# A fitted model's guesses for known or invented materials (not first-principles results)

At the ML-HSE06 with spin-orbit coupling where it matters, averaged at 300 K, over all directions level, the gallium aluminum antimonide GaAl4Sb5 (No. 82) shows an avg. mh* at the HSE06 level of 0.36 mₑ.
At the ML-r²SCAN+rVV10 level, a neutral vacancy on the tantalum sublattice (V(Ta)) in titanium tantalum aluminum carbide Ti2TaAlC2 (No. 194) (Ta-rich) shows a defect formation enthalpy ΔHf of 5.66 eV.
At the ML-r²SCAN with HSE06 band edges level, interstitial hydrogen (H(i)) in PoO2 (polonium dioxide) (No. 225) (in the growth that favours it most) (remark: further charges may be stable) shows an energy of defect formation with the Fermi level at the gap centre of 0.23 eV.
At the ML-r²SCAN with HSE06's shift level, glassy SiO2–Li2O–B2O3 (87.6 mol% SiO2, 9 mol% Li2O, 3.4 mol% B2O3) (remark: a learned potential made the glass; this method failed a lab check) shows an estimated Tauc band gap of 7.40 eV.
According to ML-r²SCANh, the calcium tin oxide Ca6SnO8 (No. 225) has an ε(0) of 10.5.
At the ML-r²SCAN+U and HSE06 level, MnHAsO3 (No. 162) shows an optical dielectric constant of 3.12.
According to ML-r2SCAN meta-GGA, the (103) surface of Hg2Ru3S5N3 (P4/mmm) has a surface energy σ of 0.53 J/m^2.
According to ML-r²SCAN+rVV10, an Ir(111) contact to ML Bi2Se3 has a rigid work of separation of 1.30 J/m^2.
According to ML-r²SCAN, quasi-harmonic to first order, the iron nickel germanide FeNi2Ge3 (No. 51) has a r²SCAN orientation-averaged coefficient of linear thermal expansion at 300 K of 12.8 ppm/K.
According to ML-r2SCAN meta-GGA, the (0001) surface of Zr2Al intermetallic (No. 194) has a work function φ of 3.24 eV.
At the ML-r²SCAN+rVV10 level, amorphous Ni72In14Ca14 oxide (remark: a learned potential made the glass) shows an E_form of -1.69 eV per atom.
At the ML-r²SCAN+rVV10 level, glassy In2O3-SnO2-Ga2O3 (molar ratio 62.2:31.9:5.9) (remark: a learned potential made the glass) shows an elastic modulus (E) of 112 GPa.
According to ML-r2SCAN meta-GGA, amorphous Si49Y38Sc13 oxynitride with 20% N (remark: a learned potential made the glass) has an estimated band gap Eg including band-tail states of 3.62 eV.
According to ML-r²SCAN+rVV10 with HSE06 band edges, a VSe2 contact to ML MoSe2 (remark: this method failed a lab check) has an Ec − EF at the interface of 1.28 eV.
At the ML-r2SCAN meta-GGA level, Zn4OSe3 (No. 215) shows a CBM effective mass of 0.130 mₑ.
At the ML-r2SCAN meta-GGA level, the (1 0 4) surface of barium titanium oxide Ba4Ti3O10 (No. 139) shows an ionization energy of 4.79 eV.